Estimates for ideal, clean interfaces

Y$_5$Si$_3$(10-10)/Cu(100) interface by surrogate r²SCAN+rVV10 -> separation work 3 J/m²
LaPd$_3$(100)/ScS(100) interface by surrogate r²SCAN+rVV10 -> separation work 2.1 J/m²
YAlO$_3$(110)/InF$_3$(0001) interface by surrogate r²SCAN+rVV10 -> separation work 1.5 J/m²
I41/amd YSi2(101) on P-3m1 Ti2O(0001) by surrogate r²SCAN+rVV10 -> separation work 3.7 J/m²
Ag(111) on Sn-ended CaSnO3(010) (orthorhombic perovskite structure) by surrogate r²SCAN+rVV10 (remark: this method failed a lab check: a work of adhesion's change between two substrates) -> ideal work of separation (W$_{sep}$) 1.2 J/m²
Fd-3m Bi2Ir2O7(100) on Cmc21 K2Se3(010) by surrogate r²SCAN+rVV10 (remark: this method failed a lab check: work of separation) -> separation work 1.2 J/m²
Pm-3m YPd3(111) on P-6m2 NbN(10-11) by surrogate r²SCAN+rVV10 -> separation work 3.3 J/m²
Ru(0001) on a Mo$_2$N(001) (anti-anatase structure) substrate by surrogate r²SCAN+rVV10 (remark: this method has passed no lab check, and failed one on pairs that react) -> ideal work of separation (W$_{sep}$) 4.2 J/m²